Surrogate-model predictions

We ran ML-predicted r2SCAN+rVV10 on indium (101) (I4/mmm) grown on tantalum pentoxide (100) (C2/c) (remark: this method failed a lab check: work of separation) and found that its work of separation is 0.56 J/m².
We ran ML-predicted r2SCAN+rVV10 on Fm-3m Cu(111) on Fddd TiSi2(111) and found that its work of separation is 2.57 J/m².
When P-3m1 Co2AlSi2(0001) on P-3m1 La2O3(01-11) is calculated with ML-predicted r2SCAN+rVV10 (remark: this method failed a lab check: work of separation), the work of separation is 1.62 J/m².
When R-3m PtCoO2(01-12) on Cmcm FeAl6(100) is calculated with ML-predicted r2SCAN+rVV10, the work of separation is 2.89 J/m².
We ran ML-predicted r2SCAN+rVV10 on beryllium telluride (110) (F-43m) grown on copper scandium oxide (11-20) (P6_3/mmc) and found that its work of separation is 0.88 J/m².
We ran ML-predicted r2SCAN+rVV10 on tantalum nitride (10-10) (P-62m) grown on ruthenium (0001) (P6_3/mmc) and found that its work of separation is 4.25 J/m².
When vanadium dihydride (111) (Fm-3m) grown on Hf3Si2 (111) (P4/mbm) is calculated with ML-predicted r2SCAN+rVV10, the work of separation is 2.89 J/m².
We ran ML-predicted r2SCAN+rVV10 on Pd2B (101) (Pnnm) grown on LaGa2 (10-11) (P6/mmm) and found that its work of separation is 2.58 J/m².
We ran ML-predicted r2SCAN+rVV10 on P-6m2 NbN(10-11) on P4/mmm CuAu(101) and found that its work of separation is 3.09 J/m².
When PtCoO2 (01-12) (R-3m) grown on Ir3Ge7 (110) (Im-3m) is calculated with ML-predicted r2SCAN+rVV10, the work of separation is 1.95 J/m².
We ran ML-predicted r2SCAN+rVV10 on iridium (111) (Fm-3m) grown on lanthanum oxide (0001) (P-3m1) (remark: this method failed a lab check: work of separation) and found that its work of separation is 1.41 J/m².
When tantalum disilicide (10-11) (P6_422) grown on distrontium silicide (100) (Pnma) is calculated with ML-predicted r2SCAN+rVV10 (remark: this method failed a lab check: work of separation), the work of separation is 1.59 J/m².